Machine-learning estimates, not calculations

With estimated HSE06 hybrid DFT, we obtain for a complex of a silicon-on-oxygen substitution and a fluorine-on-oxygen substitution (Si_O–F_O) in ZnO a binding energy (positive if they attract) (F_O(+1) + Si_O(+2) → F_O–Si_O(+3)) of -0.55 eV. Calculations on a complex of a silicon-on-boron substitution and a selenium-on-nitrogen substitution (Si_B–Se_N) in h-BN (space group P63/mmc, #194) with ML-estimated HSE06 hybrid DFT yield a binding energy (positive if they attract) (Se_N(+1) + Si_B(+1) → Se_N–Si_B(+2)) of -1.42 eV. With surrogate HSE06 hybrid DFT, we obtain for a complex of a lithium-on-zirconium substitution and a hafnium-on-zirconium substitution (Li_Zr–Hf_Zr) in monoclinic ZrO2 (space group P21/c, #14) a binding energy (positive if they attract) (Hf_Zr(0) + Li_Zr(+1) → Hf_Zr–Li_Zr(+1)) of 0 eV. With estimated HSE06 hybrid DFT, we obtain for a complex of a substitutional germanium atom and a substitutional copper atom (Ge_C–Cu_C) in cubic diamond (C) a binding energy (positive if they attract) (between neutral defects) of 1.36 eV. Calculations on Al on N's site next to Sb on Al's site in wurtzite AlN (space group P63mc) with surrogate HSE06 hybrid DFT yield a binding energy (positive if they attract) (Al_N(0) + Sb_Al(+2) → Al_N–Sb_Al(+2)) of 1.91 eV. Calculations on a complex of a lithium-on-zinc substitution and a lanthanum-on-zinc substitution (Li_Zn–La_Zn) in ZnSe with ML-estimated HSE06 hybrid DFT yield a binding energy (positive if they attract) (between neutral defects) of 2.87 eV. Calculations on a complex of a sulfur-on-oxygen substitution and a magnesium-on-hafnium substitution (S_O–Mg_Hf) in HfO2 (space group Pca21, #29) with ML-HSE06 hybrid DFT yield a binding energy (positive if they attract) (Mg_Hf(-2) + S_O(+2) → Mg_Hf–S_O(0)) of 1.79 eV. Calculations on a complex of copper in an interstitial position and an iodine-on-oxygen substitution (Cu_i–I_O) in ordered Hf0.5Zr0.5O2 (space group Pc, #7) (long-range-ordered alloy) with ML-predicted HSE06 hybrid DFT yield a binding energy (positive if they attract) (I_O(+3) + Cu_i(+3) → I_O–Cu_i(+6)) of -0.79 eV. Calculations on a complex of iron in an interstitial position and a substitutional tin atom (Fe_i–Sn_Ge) in Ge with surrogate HSE06 hybrid DFT yield a binding energy (positive if they attract) (between neutral defects) of 0 eV. Calculations on a complex of copper in an interstitial position and a phosphorus-on-silicon substitution (Cu_i–P_Si) in quartz (SiO2) (space group P3221, #154) with surrogate HSE06 hybrid DFT yield a binding energy (positive if they attract) (Fermi level at the valence band's top) of -2.03 eV. Calculations on a complex of a silicon-on-sulfur substitution and a gallium-on-zinc substitution (Si_S–Ga_Zn) in zinc-blende ZnS (space group F-43m, #216) with estimated HSE06 hybrid DFT yield a binding energy (positive if they attract) (Ga_Zn(+1) + Si_S(-1) → Ga_Zn–Si_S(0)) of 1.11 eV. Calculations on a complex of carbon in an interstitial position and a silver-on-aluminum substitution (C_i–Ag_Al) in θ-Al2O3 with ML-HSE06 hybrid DFT yield a binding energy (positive if they attract) (between neutral defects) of 4.55 eV.